Q: What does ML-HSE06 + SOC give for the interface of In$_{0.5}$Al$_{0.0625}$Ga$_{0.4375}$As with CdMgS (Cd fraction 0.4375) on a (001) InP substrate (remark: this method failed a lab check)?
A: The conduction band offset ΔE$_c$ (positive if lower in the first layer) is 0.5 eV.

Task: estimate the ML-r2SCAN on a learned potential's paths result for nitrogen vacancy diffusion in Mo$_4$Ni$_2$N (space group Fd$\bar{3}$m) (path: the easiest).
Answer: migration energy 2.9 eV